Values estimated by a neural network for known or invented materials

ML-r²SCAN+rVV10 with HSE06 band edges run on RuSb2 (101) covered by Co2Si (100) (remark: this method failed a lab check) finished: Schottky barrier height for electrons = 0.2 eV
ML-r²SCAN run on SrBr2 (strontium dibromide) (Fm-3m) finished: heat of formation = -2.4 eV per atom
an ML model of the study of a defect (r²SCAN, against HSE06's band edges, with one trapped carrier's self-interaction removed) run on Ga2Se3 (gallium sesquiselenide) (Cc), magnesium incorporated on the gallium sublattice (remark: further charges may be stable) finished: defect formation energy at mid-gap under the most favorable growth conditions = 0.3 eV
ML-r²SCAN run on Th4V7B3C6 (P6/mmm) finished: bulk resistivity at room temperature = 67 μΩ cm
ML-r²SCAN run on a-Al2O3 with an Au3Hf overlayer, with 7 O/nm² at the interface (remark: a learned potential made the glass; this method failed a lab check) finished: EWF = 5.2 eV
an ML model of a dielectric-dependent hybrid + SOC run on CaZrS3/BiScO3 on SrSnO3(001) (remark: this method failed a lab check) finished: conduction band offset ΔE_c (positive if lower in the first layer) = 0.1 eV
ML-r²SCAN run on Ti2Nb2InSn3B6C (P4mm) finished: bulk resistivity at room temperature = 18 μΩ cm
ML-r²SCAN with HSE06 band edges run on Fe2SiO4 (R-3), Pt on Fe's site (remark: further charges may be stable) finished: ε(0/1-) − E_v = 2.0 eV
ML-r²SCAN+rVV10 run on Ce3In3ZrSe8 (R-3m), at 300 K finished: isotope-pure lattice thermal conductivity (LTC) = 0.7 W/m·K
ML-r²SCAN+rVV10 run on Na3Sr5BeCd3Sb5 (F-43m) finished: bulk modulus B_0 = 35 GPa
ML-r²SCAN+U run on NiTi5Nb18O36 (P3) finished: modulus of rigidity = 72 GPa
ML-r²SCAN run on U3Nb4O (01-18) (R-3m) finished: surface energy = 1.8 J/m^2
ML-r²SCAN with HSE06's shift run on Ti0.52La0.25Al0.23O1.76 glass (remark: a learned potential made the glass; this method failed a lab check) finished: predicted Tauc gap = 4.4 eV
ML-r²SCAN run on Hf0.65Zr0.27Al0.08O1.96 glass (remark: a learned potential made the glass) finished: zero-frequency dielectric constant = 20
ML-r²SCAN run on SrSeO3 (strontium selenite) (P21/m) finished: effective mass of electrons = 1.4 m0
ML-r²SCAN+rVV10 run on C11H13N3O8 (P-1) finished: effective mass of electrons = 9 m0